Rough figures, taken from calculations and perturbed at random

approximate HSE06 run on monoclinic ZrO2 [P21/c], 1NN complex of the Ta-on-Zr substitution with an extra O atom between lattice sites (remark: Ta_Zr–O_i(+1) is lower with its parts further apart) finished: stabilization energy of the pair in Ta_Zr(+1) + O_i(0) → Ta_Zr–O_i(+1) = -0.24 eV
approximate HSE06 run on diamond cubic Si [Fd-3m], Ga in place of one Si atom paired with a Cu atom at an interstitial site finished: binding energy (positive if they attract) (between neutral defects) = 1.47 eV
approximate HSE06 run on C [Fd-3m], Al on C's site next to Si on C's site finished: binding energy associated with Al_C(+1) + Si_C(0) → Al_C–Si_C(+1) = 1.24 eV
approximate HSE06 run on wurtzite GaN, Li atom at an interstitial site beside substitutional Ca on the Ga sublattice finished: energy lowering upon pairing, Ca_Ga(-1) + Li_i(+1) → Ca_Ga–Li_i(0) = 0.67 eV